Estimates, from a fitted model

Columns: ML-estimated band gap [eV]; ML-estimated thermal conductivity [W/(m K)]; ML-estimated formation enthalpy [eV/atom]; ML-estimated highest phonon frequency [wavenumbers]
AgBiF₆Rb₂ is 3.60 0.66 -2.4 460
Zn₀.₉₄Cd₀.₀₆Te is 2.22 6.0 -0.59 190
In₃₂Sb₆Se₂₁ is 0.67 1.54 -0.44 190
Sr₀.₁Pb₀.₉S is 0.91 0.95 -0.67 160
As₂CeCs₂Se₇ is 1.38 0.51 -1.0 310
Na₀.₉₅Ag₀.₀₅YbS₂ is 2.56 2.22 -2.0 270
Gd₀.₉₆Tb₀.₀₄BSb₂O₈ is 3.48 4.45 -2.4 1100
S₂SnSr is 1.95 1.36 -1.4 260